# Surrogate-model predictions

1L-MoS$_{2}$ on a Ti$_{2}$CCl$_{2}$ electrode by ML-r2SCAN+rVV10 with HSE06 band edges (remark: this method failed a lab check) → n-type SBH 0.56 eV
RhPtZn$_{2}$ [Fm$\bar{3}$m, no. 225] by ML-DFT (r2SCAN) → predicted E$_{g}$ 0.00 eV
cubic LaPb$_{3}$ (110) on orthorhombic PtSi (011) by ML-r2SCAN+rVV10 (remark: this method failed a lab check) → ideal work of separation 1.87 J/m2
MgBeF4 [P21/c], (11-1) surface, from the bulk band edges by ML-hybrid DFT (HSE06) → valence band maximum below the vacuum level 11.29 eV
Fe$_{2}$Bi(PO$_{4}$)$_{3}$ [R$\bar{3}$c, no. 167] by ML-hybrid DFT (HSE06) → predicted E$_{g}$ 3.68 eV
Rh2Ta3O12 [P2/c], (100) surface by ML-RPBE → E$_{ads}$(H) from RPBE -1.55 eV
Bi4MnS7 [P-3m1] by ML-r2SCAN+rVV10 → predicted E$_{g}$ 0.96 eV
CsBaBiCl6 [P1], (010) surface, from the bulk band edges by ML-hybrid DFT (HSE06) → valence band maximum below the vacuum level 7.42 eV
β-AlGa$_{0.5}$In$_{0.5}$O$_{3}$–β-AlGa$_{0.75}$In$_{0.25}$O$_{3}$ heterointerface, strained to β-Al$_{0.75}$In$_{0.5}$Ga$_{0.75}$O$_{3}$ (010) by an ML model of a dielectric-dependent hybrid+SOC (remark: this method failed a lab check) → VBO (first layer relative to the second layer) -0.01 eV
Zr$_{2}$PdN [Fmmm, no. 69], (111) surface plane by an ML model of the study of adsorption in HSE06+D4 (starting from r2SCAN's structures) → O adsorption energy (HSE06+D4) -2.75 eV
Ba$_{2}$Co$_{2}$O$_{5}$ [P2$_{1}$, no. 4] by ML-DFT (r2SCAN) (remark: without LO-TO splitting) → maximum zone-center phonon frequency (no LO-TO splitting) 688 cm-1
ScAl3N4 [Cm], P on N's site by ML-hybrid DFT (HSE06) (remark: further charges may be stable) → ε(+1/0) − E$_{v}$ 0.99 eV
NaCl-type HoAs (100) on top of tetragonal ZnF$_{2}$ (110) by ML-r2SCAN+rVV10 with HSE06 band edges (remark: this method failed a lab check; 4f levels left out) → n-type SBH 0.75 eV
film of Ni$_{3}$Tl on Al$_{2}$O$_{3}$ by ML-DFT (r2SCAN) (remark: a learned potential made the glass; this method failed a lab check) → effective work function of the metal on the dielectric 4.12 eV
Y3NiSn7 [Amm2], (211) surface by ML-DFT (r2SCAN) → surface energy 0.86 J/m2
interface between VSb$_{2}$ and SiGe (110) by ML-DFT (r2SCAN) → interfacial energy σ 0.90 J/m2
TiCu$_{2}$Zn$_{2}$ [Immm, no. 71] by ML-DFT (r2SCAN) → predicted E$_{g}$ 0.00 eV
SrHfO$_{3}$–LaScO$_{3}$ heterointerface, strained to Sr$_{0.5}$Pb$_{0.5}$ZrO$_{3}$ (001) by an ML model of a dielectric-dependent hybrid+SOC (remark: this method failed a lab check) → CBO (second layer relative to the first layer) 0.21 eV
BaDy2Te4 [Pnma], (001) surface by ML-r2SCAN+rVV10 → surface energy 0.62 J/m2
interface between W and CdS (0001) by ML-DFT (r2SCAN) → interfacial energy σ 1.35 J/m2
Bi (0001)/Sn-terminated SrSnO$_{3}$ (010) (orthorhombic perovskite type) by ML-r2SCAN+rVV10 with HSE06 band edges → n-type SBH 1.00 eV
LiPrMo$_{2}$O$_{8}$ [I$\bar{4}$, no. 82], (112) surface plane by ML-DFT (r2SCAN) → surface energy 0.64 J/m2
Ba$_{5}$Sr$_{5}$Ga$_{8}$Te$_{8}$S$_{14}$ [P$\bar{3}$m1, no. 164] by ML-r2SCAN+rVV10 (remark: without LO-TO splitting) → maximum zone-center phonon frequency (no LO-TO splitting) 411 cm-1
Zr$_{5}$N$_{7}$ [C2/m, no. 12] by ML-r2SCAN, quasi-harmonic to first order → mean linear thermal expansion coefficient at 300 K from r2SCAN 7.8 ×10⁻⁶ K⁻¹
crystalline Zr3PdC4 on amorphous ZrO2 by ML-DFT (r2SCAN) (remark: a learned potential made the glass; this method failed a lab check) → effective work function of the metal on the dielectric 3.93 eV
GeS2 [P42/nmc], Sb on Ge's site by ML-hybrid DFT (HSE06) (remark: further charges may be stable) → ε(0/-1) − E$_{v}$ 1.40 eV
NbCo6Al6C8 [C2] by ML-DFT (r2SCAN) → enthalpy of formation -0.02 eV atom⁻¹
amorphous Al0.6Nb0.4O1.9 on Ge by ML-r2SCAN with hybrid band edges, after melting in r2SCAN (remark: this method failed a lab check) → CBO (insulator relative to the semiconductor) 1.72 eV
Cu$_{2}$GeO$_{4}$ [I4$_{1}$/amd, no. 141], V$_{\mathrm{O}}^{0}$ center, O-rich conditions by ML-DFT (r2SCAN) → formation enthalpy 3.21 eV
Sr$_{3}$MgPtO$_{6}$ [R$\bar{3}$c, no. 167], C$_{\mathrm{O}}$ center by ML-hybrid DFT (HSE06) (remark: further charges may be stable) → ε(0/-1) − E$_{v}$ 2.62 eV
Hf$_{4}$Rh$_{2}$Zn$_{3}$ [C2/m, no. 12] by ML-DFT (r2SCAN) → plasma frequency ω$_{p}$ 3.01 eV
HfO$_{2}$ (010) (Pbca) on a tetragonal Ga$_{2}$Te$_{5}$ (101) substrate by ML-r2SCAN+rVV10 with HSE06 band edges → VBO (film relative to the substrate) -3.39 eV